Properties predicted by machine learning for known or invented materials:

Crystal; Space group; Method; Total (electronic + ionic) dielectric constant
orthorhombic AgCoPdO4; Imma, No. 74; ML-r²SCAN+U, with HSE06's ε∞; 12.0
monoclinic Zn2Ge3O8; C2/m, No. 12; ML-r2SCAN; 10.9